Machine-learning estimates, not calculations

wurtzite GaN in P63mc, Cd on Ga's site next to interstitial vanadium (V, which isn't a vacancy) by ML-predicted HSE06 → E$_{b}$ (E$_{F}$ at the CBM, positive if bound) 0.67 eV
α-Al2O3 in R-3c, nearest-neighbor pair of Ti replacing an Al atom and Sr on the Al site by ML-estimated HSE06 (remark: shallow levels aren't counted) → 0/-1 thermodynamic level (from VBM) 4.7 eV
wurtzite ZnO, extra, interstitial copper atom beside a gallium atom occupying a zinc site by estimated HSE06 (remark: shallow levels aren't counted) → location of ε(+3/+2) above the valence band edge 0.35 eV
monoclinic Ga2O3, one Cu atom in an interstitial position adjacent to the O interstitial by ML-predicted HSE06 → reaction energy gain for Cu_i(+1) + O_i(0) → Cu_i–O_i(+1) 0.36 eV
4H-SiC, C-site Na with an adjacent C vacancy with charge +1 by surrogate r2SCAN → diffusion barrier 4.58 eV
baddeleyite-type HfO2, single Mo atom replacing Hf with an empty Hf lattice site as its nearest neighbour by ML-HSE06 → energy released by the reaction Mo_Hf(-1) + v_Hf(-4) → Mo_Hf–v_Hf(-5) -0.71 eV
Hf0.5Zr0.5O2 in hafnia's polar orthorhombic form, with Hf and Zr in alternate (001) planes, Fe atom occupying a Zr site next to Sc in place of one Hf atom by ML-predicted HSE06 → energy lowering upon pairing, Fe_Zr(0) + Sc_Hf(-1) → Fe_Zr–Sc_Hf(-1) 0.14 eV
h-BN, complex of a boron atom occupying a nitrogen site and a Co_i interstitial by surrogate HSE06 → binding energy for E_F pinned at mid-gap 2.49 eV
α-quartz SiO2 in P3221, O_Si-Cu_i complex by ML-HSE06 (remark: shallow levels aren't counted) → 0/-1 thermodynamic level (from VBM) 4.23 eV
monoclinic ZrO2, Y on the Zr sublattice and interstitial Mn side by side by surrogate HSE06 → binding energy (positive if they attract) (Y_Zr(-1) + Mn_i(+4) → Y_Zr–Mn_i(+3)) 1.05 eV
silicon, nearest-neighbour configuration of one Be atom in place of a host Si atom and one N atom in place of a host Si atom by ML-predicted HSE06 → binding energy with pair and constituents neutral 2.17 eV
quartz-type GeO2, Cu on Ge's site next to a vacancy of Ge by ML-predicted HSE06 → binding energy of the pair in charge state +1 2.66 eV